- CdS5Zn4 (P3m1), vacant S site (VS): ML-HSE (remark: further charges may be stable) transition level above valence band (0/-1) 2.65 eV
- Mg2S6Tl3U (C2/m), Tl interstitial (Tl_i): ML-HSE (remark: further charges may be stable) transition level above valence band (0/-1) 1.88 eV
- Fm-3m TaC(100) on P-4m2 AlInP2(001) [zincblende (100)]: ML-r2SCAN+rVV10 with HSE06 band edges (remark: this method failed a lab check) electron barrier 1.13 eV
- ZrSi2 (R-3m), Si migration by the vacancy mechanism, path: the easiest: ML-r2SCAN on a learned potential's paths migration barrier 0.31 eV
- Ga5Sb3Te3 (113) (Pmm2): an ML model of the study of adsorption in HSE06 (starting from r2SCAN+rVV10's structures) adsorption energy of O by HSE06 0.58 eV
- blödite-type Na2Zn(SO4)2·4H2O: ML-r²SCAN static dielectric constant 6.22
- amorphous Si62Y38 oxynitride with 17% N: ML-r²SCAN (remark: a learned potential made the glass) predicted gap with tail states 3.86 eV
- Nb6Pd (C2/m): ML-r²SCAN predicted band gap 0.00 eV
- MgScZn8As8Ir8 (I4/mmm): ML-r²SCAN predicted band gap 0.00 eV
- BN(110) [F-43m] on a ZrTe(10-11) [P-6m2] substrate: ML-r2SCAN+rVV10 (remark: this method failed a lab check) work of separation 1.78 J/m²
- In2RhSiZn2 (101) (P2_1/m): ML-r2SCAN+rVV10 work function 4.25 eV
- Rb2PtCl6 (rubidium hexachloroplatinate) (P-31m): ML-HSE predicted band gap 3.36 eV
- In2S8Zn5 (P2_12_12): ML-HSE06+D3 predicted band gap 2.70 eV
- Co6GaGe (Fm-3m): ML-GGA-PBEsol phonon-limited resistivity at 300 K 22.5 μΩ cm
- amorphous Nb76Si13Ta11 oxide: ML-r²SCAN (remark: a learned potential made the glass) static dielectric constant 19.0
- a-Sb–Te (19 at.% Sb and 81 at.% Te): ML-r2SCAN+rVV10 (remark: a learned potential made the glass) density 5.87 g/cm³